crystal; theory; valence offset (film less substrate) [eV]
cubic GaP(110)/hexagonal InGaO₃(10-10) interface; ML-r²SCAN+rVV10 with HSE06 band edges; 2.25
F-43m CdTe(110) on I4/mcm Ba3SiO5(112); ML-r²SCAN+rVV10 with HSE06 band edges; -0.16
Fm-3m BaO(100) on R-3m SnSb2Te4(0001); ML-r²SCAN+rVV10 with HSE06 band edges; -0.39
cubic PbS(100)/orthorhombic Sr₂Nb₂O₇(010) interface, lattice match 2; ML-r²SCAN+rVV10 with HSE06 band edges; 3.21
R-3m CuAlO2(01-12) on Cmce Bi2TeO6(110); ML-r²SCAN+rVV10 with HSE06 band edges; 1.69
P63/mmc BN(0001) on Fm-3m ZrO2(110); ML-r²SCAN+rVV10 with HSE06 band edges; -0.12
cubic PbTe(100)/cubic RbHgF₃(100) interface; ML-r²SCAN+rVV10 with HSE06 band edges; 1.87
orthorhombic InPO₄(010)/monoclinic TiS₃(001) interface; ML-r²SCAN+rVV10 with HSE06 band edges; -3.56
orthorhombic ZnSb(100)/cubic BaSnO₃(110) interface, lattice match 2; ML-r²SCAN+rVV10 with HSE06 band edges; 2.98
cubic K₂O(110)/tetragonal InGaP₂(112) [zincblende (110)] interface; ML-r²SCAN+rVV10 with HSE06 band edges; -1.12
hexagonal InGaO₃(0001)/tetragonal ZnSnP₂(101) interface; ML-r²SCAN+rVV10 with HSE06 band edges; -2.87
TiO₂(101) [I4₁/amd]/cubic TiPtGe(110) interface; ML-r²SCAN+rVV10 with HSE06 band edges; -3.02
hexagonal BeO(10-10)/monoclinic SrAl₄O₇(100) interface; ML-r²SCAN+rVV10 with HSE06 band edges; -0.62
cubic K₂Se(110)/cubic SrTiO₃(100) interface; ML-r²SCAN+rVV10 with HSE06 band edges; 1.72
Pnma Cd2GeAs4(101) on F-43m LiZnP(110); ML-r²SCAN+rVV10 with HSE06 band edges; 0.21
tetragonal Sr₄P₂O(001)/cubic SrF₂(111) interface; ML-r²SCAN+rVV10 with HSE06 band edges; 5.93